Values estimated by a neural network for known or invented materials:

Q: What does ML-r2SCAN+rVV10 give for Ta₂InSn₃GeTe₈ (P4̄2m)?
A: The B_0 is 36 GPa.